Estimated by a model fitted to DFT

formula	space group	system	method	remark	result
GaN	-	O–Ge defect pair (O_{i}–Ge_{Ga})	ML-predicted HSE06	shallow levels aren't counted	ε(+/-) − Ev 2.19 eV
3C-CSi	-	interstitial Hf (Hf_{i}) diffusion, singly positive	estimated HSE06	-	migration barrier 1.86 eV
OZn	-	Zn–In defect pair (Zn_{i}–In_{Zn})	ML-estimated HSE06	-	binding energy of the complex for In_{Zn} (q = +1) + Zn_{i} (q = +2) + 2 e⁻ → (In_{Zn}-Zn_{i}) (q = +1) (energy released on pairing) -0.5 eV
alpha-quartz O2Si	P3221, No. 154	C–C defect pair (C_{i}–C_{i})	estimated HSE06	shallow levels aren't counted	ε(2-/4-) − Ev 7.57 eV
sinoite (N2OSi2)	-	Y–P defect pair (Y_{Si}–P_{N})	ML-HSE06	-	binding energy of the complex for P_{N} (q = -2) + Y_{Si} (q = -1) → (P_{N}-Y_{Si}) (q = -3) (energy released on pairing) -0.64 eV
monoclinic HfO2	P21/c, No. 14	Ni–Cr defect pair (Ni_{i}–Cr_{i})	ML-HSE06	shallow levels aren't counted	ε(0/-) − Ev 4.84 eV
sapphire (Al2O3)	-	Mn–La defect pair (Mn_{i}–La_{Al})	ML-predicted HSE06	-	binding energy of the complex for neutral pair from neutral constituents (energy released on pairing) 0.3 eV
A-La2O3	-	Fe–F defect pair (Fe_{i}–F_{O})	ML-predicted HSE06	shallow levels aren't counted	Ec − ε(-/3-) 0.11 eV
Si	-	migration of the Ni_{Si}–V_{Si} pair, singly positive	estimated HSE06	-	migration barrier 1.24 eV
anatase O2Ti	-	interstitial Sb (Sb_{i}) diffusion, singly positive	ML-HSE06	-	migration barrier 1.19 eV
AlN	-	interstitial B (B_{i}) diffusion, singly positive	ML-predicted r2SCAN	-	migration barrier 1.29 eV
GaSb	-	S–F defect pair (S_{Sb}–F_{Sb})	surrogate HSE06	-	binding energy of the complex for F_{Sb} (q = 0) + S_{Sb} (q = +1) → (F_{Sb}-S_{Sb}) (q = +1) (energy released on pairing) 0.57 eV
monoclinic ZrO2	P21/c	As on O's site next to interstitial O	ML-predicted HSE06	-	binding energy of the complex for n-type limit, EF = Ec (energy released on pairing) 0.05 eV
MgO	-	Sr–F defect pair (Sr_{Mg}–F_{O})	ML-predicted HSE06	-	binding energy of the complex for F_{O} (q = +1) + Sr_{Mg} (q = 0) → (F_{O}-Sr_{Mg}) (q = +1) (energy released on pairing) 0.18 eV
α-quartz GeO2	P3121, No. 152	Zr–N defect pair (Zr_{Ge}–N_{O})	surrogate HSE06	shallow levels aren't counted	ε(2+/+) − Ev 1.55 eV